Estimates from a network trained on simulations for real and hypothetical materials

- Zr3Os on amorphous ZrO2: ML-r²SCAN (remark: a learned potential made the glass) unrelaxed W_sep 3.9 J/m^2
- Bi3Au/amorphous HfO2 stack: ML-r²SCAN (remark: a learned potential made the glass) unrelaxed W_sep 0.3 J/m^2
- Rh3Zr/amorphous ZrO2 stack: ML-r²SCAN (remark: a learned potential made the glass) unrelaxed W_sep 2.8 J/m^2
- W3Au on amorphous HfO2: ML-r²SCAN (remark: a learned potential made the glass) unrelaxed W_sep 1.9 J/m^2
- crystalline Cu3Pd/amorphous ZrO2 stack, interfacial oxygen 4.5 nm⁻²: ML-r²SCAN (remark: a learned potential made the glass) unrelaxed W_sep 2.5 J/m^2
- crystalline Ti3Ta on amorphous Al2O3 with 7 O/nm² between them: ML-r²SCAN (remark: a learned potential made the glass) unrelaxed W_sep 2.3 J/m^2
- largely disordered Tl3Ir/amorphous HfO2 stack, interfacial oxygen 7 nm⁻²: ML-r²SCAN (remark: a learned potential made the glass) unrelaxed W_sep 2.3 J/m^2
- Cd3Al on amorphous Al2O3: ML-r²SCAN (remark: a learned potential made the glass) unrelaxed W_sep 0.8 J/m^2